Calculated results with some random noise added

Hf0.5Zr0.5O2 in hafnia's polar orthorhombic form, with Hf and Zr in alternate (001) planes, C at an O site
functional: approximate HSE06
distance of the +2/-2 level below the conduction band: 2.41 eV

o-HfO2 [Pca21], Ti on Hf's site next to interstitial H
functional: approximate HSE06
+2/+1 transition level relative to the CBM (downward): 5.85 eV